# Approximate values from a learned model for known or invented materials (not calculations)

compound & functional & n-type barrier height [eV] \\
\hline
Cu(111) on ZrO2(001) (tetragonal zirconia structure) & ML-r2SCAN+rVV10 with HSE06 band edges & 1.17 \\
W(110) on GaPO4(01−12) (berlinite structure) & ML-r2SCAN+rVV10 with HSE06 band edges & 2.50 \\
TiAl(101) on Ti-ended PbTiO3(100) (tetragonal perovskite type) & ML-r2SCAN+rVV10 with HSE06 band edges & 0.28 \\
NiAl(110) on Al2O3(100) (β-gallia structure) & ML-r2SCAN+rVV10 with HSE06 band edges & 2.78 \\